These calculated values have been blurred a little, so none is exact

diamond cubic Si, nearest-neighbor pair of the Si vacancy and Ga substituting for Si by approximate HSE06 => binding energy of the complex formed via Ga_Si(-1) + v_Si(+1) → Ga_Si–v_Si(0) 1.39 eV
zinc-blende GaAs (space group F-43m), nearest-neighbor pair of N at an As site and substitutional C on the As sublattice by approximate HSE06 => binding energy (positive if they attract) (between neutral defects) -0.44 eV
cubic In2O3, N substituting for O beside Al at an In site by approximate HSE06 => binding energy (positive if they attract) (Al_In(0) + N_O(+1) → Al_In–N_O(+1)) 0.38 eV
zircon, ZrSiO4, P_Si-V_O complex by approximate HSE06 => binding energy (positive if they attract) (P_Si(+1) + v_O(-1) → P_Si–v_O(0)) 1.63 eV
MgO (space group Fm-3m), B at a Mg site next to B on the Mg site by approximate HSE06 => binding energy in the neutral charge state 4.83 eV
α-quartz SiO2 (space group P3221), Mg on the Si sublattice and the F interstitial side by side by approximate HSE06 (remark: Mg_Si–F_i(-3) may not be converged; Mg_Si–F_i can rearrange into a lower defect; F_i can rearrange into a lower defect) => binding energy of the complex formed via Mg_Si(-2) + F_i(-1) → Mg_Si–F_i(-3) -1.18 eV
α-Al2O3, one C atom in place of a host O atom adjacent to a vacancy on the O sublattice by approximate HSE06 => binding energy of the complex formed via C_O(-1) + v_O(+1) → C_O–v_O(0) 1.52 eV
zinc-blende GaP, nearest-neighbour pair of the Mg-on-Ga substitution and Cd substituting for Ga by approximate HSE06 => neutral complex dissociation energy 0.26 eV
hexagonal La2O3, H interstitial next to an extra, interstitial H atom by approximate HSE06 => energy released by the reaction H_i(-1) + H_i(-1) → H_i–H_i(-2) -0.02 eV
wurtzite GaN, complex of B substituting for Ga and substitutional Li on the Ga sublattice by approximate HSE06 => binding energy of the 0 complex 0.28 eV
germanium, single S atom replacing Ge and N occupying one Ge site side by side by approximate HSE06 => neutral-state association energy 1.73 eV
bixbyite Sc2O3, V_O-V_Sc pair by approximate HSE06 => charge-neutral pair binding energy 6.25 eV
2H-WSe2 (space group P63/mmc), W vacancy with a single N atom replacing Se as its nearest neighbour by approximate HSE06 (remark: N_Se–v_W(0) is lower with its parts further apart) => pair binding energy (N_Se(0) + v_W(0) → N_Se–v_W(0)) 0.18 eV
monoclinic ZrO2, Cl_O-Si_Zr complex by approximate HSE06 (remark: the host may rearrange around Cl_O–Si_Zr(+3)) => complex binding energy, Cl_O(+2) + Si_Zr(+1) → Cl_O–Si_Zr(+3) 1.42 eV
wurtzite AlN, Y at an Al site paired with an extra, interstitial N atom by approximate HSE06 => binding energy (positive if they attract) (Y_Al(+1) + N_i(+2) → Y_Al–N_i(+3)) 0.04 eV
tetragonal SrTiO3, fluorine on the oxygen site next to magnesium in place of one titanium atom by approximate HSE06 (remark: sensitive to the host's soft mode; the perfect host can distort, which the reference lacks; the host may rearrange around Mg_Ti(0)) => binding energy with pair and constituents neutral 2.14 eV